# ML estimates for real and hypothetical materials

Calculations on oxygen vacancy diffusion in BaGe₃O₄ (P6̄2c) (ion charge: -2, path: the easiest) with ML-r2SCAN on a learned potential's paths yield an activation barrier for hopping of 0.7 eV.
With ML-r2SCAN on a learned potential's paths, we obtain for migration of the indium interstitial in Ga₃InP₄ (I4̄2m) (ion charge: 3, path: the easiest) an activation barrier for hopping of 0.9 eV.
Calculations on H migration by the vacancy mechanism in C6H13NO3 (P-1) (charge: 2, path: the easiest) with ML-HSE06 on a learned potential's paths yield an activation barrier for hopping of 0.5 eV.
Calculations on migration of the aluminum interstitial in GaAlSb₂ (Cm) (ion charge: 3, path: the easiest) with ML-HSE06 on a learned potential's paths yield an activation barrier for hopping of 0.6 eV.
Calculations on lanthanum vacancy diffusion in La₂GeS₅ (P2₁/c) (ion charge: 3, path: the easiest) with ML-r2SCAN on a learned potential's paths yield an activation barrier for hopping of 1.6 eV.
With ML-r2SCAN+rVV10 on a learned potential's paths, we obtain for migration of the aluminum interstitial in Al₃SbAs₄ (P4̄3m) (ion charge: 3, path: the easiest) an activation barrier for hopping of 0.9 eV.
With ML-HSE06 on a learned potential's paths, we obtain for palladium vacancy diffusion in PdBi₂O₄ (C2/m) (ion charge: 2, path: the easiest) an activation barrier for hopping of 1.7 eV.
With ML-HSE06 on a learned potential's paths, we obtain for Na migration by the vacancy mechanism in NaScSnO4 (Pmc21) (charge: 1, path: the easiest) an activation barrier for hopping of 0.7 eV.
With ML-HSE06 on a learned potential's paths, we obtain for cadmium vacancy diffusion in C₂₀H₁₂Cd₃N₂O₁₂ (P1̄) (ion charge: 2, path: the easiest) an activation barrier for hopping of 1.4 eV.
With ML-r2SCAN on a learned potential's paths, we obtain for migration of the nickel interstitial in TaNi₂ (P6₄22) (path: the easiest) an activation barrier for hopping of 0.4 eV.
With ML-r2SCAN on a learned potential's paths, we obtain for migration of the oxygen interstitial in Si₄Ni₂O (Fd3̄m) (path: the easiest) an activation barrier for hopping of 1.1 eV.
With ML-HSE06 on a learned potential's paths, we obtain for sodium vacancy diffusion in Na₄TiTeSe₃ (Pnma) (ion charge: 1, path: the easiest) an activation barrier for hopping of 0.3 eV.
With ML-r2SCAN+rVV10 on a learned potential's paths, we obtain for migration of the barium interstitial in Ba₂Sr₂Bi₂O (I4/mmm) (ion charge: 2, path: the easiest) an activation barrier for hopping of 0.9 eV.
With ML-r2SCAN on a learned potential's paths, we obtain for O migration by the vacancy mechanism in K2(NO2)(NO3) (Pmn21) (charge: 2, path: the easiest) an activation barrier for hopping of 0.6 eV.
Calculations on nickel vacancy diffusion in Zn₇Be₈NiS₁₆ (P1) (ion charge: 1, path: the easiest) with ML-r2SCAN on a learned potential's paths yield an activation barrier for hopping of 1.3 eV.
With ML-r2SCAN on a learned potential's paths, we obtain for Sc migration by the vacancy mechanism in ScAlO3 (R-3c) (charge: 3, path: the easiest) an activation barrier for hopping of 3.0 eV.